At the ML-r2SCAN+rVV10 level, non-crystalline SnO2-ZnO-Lu2O3-GeO2 (molar ratio 41.1:34.4:11.1:13.3) (remark: a learned potential made the glass) shows a mass density of 6.74 g cm⁻³.
At the ML-DFT-r2SCAN level, the lanthanum aluminum oxide La3AlO6 [Cmc2_1, No. 36] shows a high-frequency dielectric constant of 3.85.
According to ML-DFT-HSE06, Cr on the Al site in Mg2AlSbN4 [Pmn2_1, No. 31] (remark: further charges may be stable) has a transition level ε(0/-1) measured from the VBM of 3.05 eV.
According to ML-DFT-r2SCAN, BaTi2ZnC3N7 [Pca2_1, No. 29] has a bulk modulus B of 89 GPa.
At the ML-DFT-HSE06 level, K3Te6IrRh2 [Cm, No. 8] shows a predicted band gap of 1.02 eV.
According to ML-r2SCANh, the strontium zirconium titanium oxide Sr8ZrTi7O24 [I4mm, No. 107] has a ΔH_f of -3.50 eV/atom.
According to ML-HSEsol, Mg4Ag5BiSb2S11 [P-1, No. 2] (remark: without LO-TO splitting) has a highest phonon wavenumber at q = 0 (without LO–TO splitting) of 353 cm^-1.
According to ML-DFT-r2SCAN, the tin tantalum oxide Sn2Ta2O9 [C2/c, No. 15] has a directionally averaged lattice thermal conductivity κ_l at 300 K for a monoisotopic composition (Peierls–Boltzmann equation, r2SCAN) of 10.7 W/mK.